Machine-learning estimates, not calculations

Q: What does ML-predicted r²SCAN give for magnesium hopping between interstitial positions in corundum aluminum(III) oxide (charge state 0)?
A: The migration barrier is 1.81 eV.

Task: estimate the ML-predicted HSE06 result for O<sub>i</sub>-Sn<sub>Si</sub> in 4H-carborundum.
Answer: E<sub>bind</sub> (Fermi energy at mid-gap, positive if bound) -0.11 eV